Throughout this document, values are a machine-learned model's estimates of what the named functional would produce, not calculations or measurements. Some random noise has been added.

Q: What is the ML-estimated r2SCAN interfacial segregation energy for the Ta3Sn (relaxed from COD 4123983)/Si(110) interface with the Co interstitial (remark: an idealized interface)? A: about -3.3 eV.
Going by ML-estimated r2SCAN, the bulk-to-interface segregation energy for the Nb interstitial located at the Si(001)/amorphous HfSiO4 boundary (remark: an idealized interface; a learned potential made the glass) should be about 0.29 eV.
Turning to the S_i defect at the Ge(110) face beneath a layer of TaC (remark: an idealized interface), the ML-estimated r2SCAN interface segregation energy amounts to about -2.71 eV.
In this work, the best-site segregation energy for the Y2Au/Si(001) heterointerface hosting substitutional N on the Si site (remark: an idealized interface) at the ML-estimated r2SCAN level is about -3.80 eV.
Entry for an interface between YNi and Si(001) containing Ga occupying one Si site (remark: an idealized interface): ML-estimated r2SCAN dopant segregation energy = -1.0 eV.
Based on ML-estimated r2SCAN, the interface segregation energy for interstitial Cu placed at the PtGe (MnP type)-on-Si(111) interface (remark: an idealized interface) is estimated at -1.46 eV.
The ML-estimated r2SCAN value of the solute segregation energy (energy with the dopant at its preferred interface site less that with it in the semiconductor) for an interface between Nb and Ge(111) containing S occupying one Ge site (remark: an idealized interface) is -3.31 eV.
Within the ML-estimated r2SCAN approximation, the best-site segregation energy for Zn at an interstitial site at the buried interface of Gd (hcp)-covered SiGe(001) (remark: an idealized interface) takes the value -2.5 eV.
[ML-estimated r2SCAN] The dopant segregation energy (best interface site relative to the semiconductor interior, negative if the interface is preferred) for one Sn atom in place of a host Ge atom at the interface of Gd5Si3 on Ge(111) (remark: an idealized interface) is about -0.43 eV.
We consider Ag at an interstitial site in the interfacial region of FeGe (FeSi type)/Ge(110) (remark: an idealized interface), for which the ML-estimated r2SCAN segregation energy (best interface site versus semiconductor bulk, negative values favour pile-up) is -2.1 eV.
Next is the Sn-on-Si substitution in the interfacial region of BaGe6 (relaxed from COD 4341768)/Si(001) (remark: an idealized interface), where ML-estimated r2SCAN puts the segregation energy per atom (most stable interface position minus a position inside the semiconductor) at -0.6 eV.
For the best-site segregation energy (interface minus semiconductor interior) of Te occupying one Si site at the plane of contact between Bi (arsenic type) and Si(001) (remark: an idealized interface), ML-estimated r2SCAN yields -1.7 eV.
The ML-estimated r2SCAN value of the segregation energy per dopant atom for a single Mg atom replacing Si at the plane of contact between Ca (fcc) and Si(001) (remark: an idealized interface) is -2.51 eV.
Entry for one Mn atom in an interstitial position located at the Si(001)/La (fcc) boundary (remark: an idealized interface): ML-estimated r2SCAN segregation energy (dopant energy at the best interface site minus that inside the semiconductor) = -1.68 eV.
Modelling substitutional As on the Ge site at the plane of contact between Ir (fcc) and Ge(001) (remark: an idealized interface) with ML-estimated r2SCAN, one finds that the segregation energy (minimum dopant energy over interface sites minus its energy within the semiconductor) is about -1.2 eV.
Based on ML-estimated r2SCAN, the segregation energy per dopant atom for Cr3Si on SiGe(001) with one Au atom in an interstitial position at the interface (remark: an idealized interface) is estimated at -2.30 eV.
